Estimates only: a machine-learned model predicted what each named method would give, and no value below is a calculation or measurement. Some random noise has been added.

Turning to an extra Cr atom between lattice sites at the interface between Eu (bcc) and Si(001) (remark: an idealized interface), the ML-predicted r2SCAN dopant segregation energy amounts to -2.57 eV.
For the nearest-neighbour pair of substitutional H on the O site and one C atom in place of a host O atom in rutile GeO2, the pair binding strength (energy by which the neutral pair lies below its separate neutral constituents) expected from ML-predicted HSE06 is about 0.1 eV.
The predicted pair binding energy (energy of the isolated neutral defects minus that of the neutral pair) for the nearest-neighbour configuration of Au at an interstitial site and substitutional B on the Zn site in ZnSe (F-43m), using ML-predicted HSE06, is 1.72 eV.
ML-predicted HSE06 puts the pair binding energy (neutral charge states, negative if unbound) for the Pt-on-Zn substitution as a nearest neighbour of Fe substituting for Zn in zinc-blende ZnS at about 1.2 eV.
The ML-predicted HSE06 functional places the pairing energy (isolated neutral defects minus neutral pair, positive if bound) for a pair of adjacent defects in germanium comprising one Pt atom in place of a host Ge atom and substitutional Sb on the Ge site at 1.43 eV.
Modelling Na(110) bonded to B-ended ZrB2(0001) (aluminium diboride structure) with 1.2e15 Cl atoms per square centimetre in between (remark: not checked against measurements) with ML-predicted r2SCAN, one finds that the work of separation (relaxed, with the impurity staying on whichever surface gives the lower energy) is 1.5 J/m².
Within ML-predicted r2SCAN, the interfacial segregation energy (energy at the preferred interface site, taking the semiconductor interior as zero) for an extra N atom between lattice sites at the interface of Hf5Si3 on Ge(111) (remark: an idealized interface) comes to -2.50 eV.
The ML-predicted HSE06 data give the neutral complex binding energy for a pair of adjacent defects in SiGe, ordered as zinc blende (the real alloy is random) comprising H at an interstitial site and a single Pt atom replacing Ge as 1.54 eV.
Within the ML-predicted r2SCAN approximation, the best-site segregation energy (interface minus semiconductor interior) for an extra Na atom between lattice sites at an interface site in the ScPt3/Si(111) stack (remark: an idealized interface) takes the value -1.6 eV.
